Machine-learning estimates.

ML-hybrid DFT (HSE06) run on SnV(AsO4)3 in R3c, no. 161 finished: predicted Eg = 3.4 eV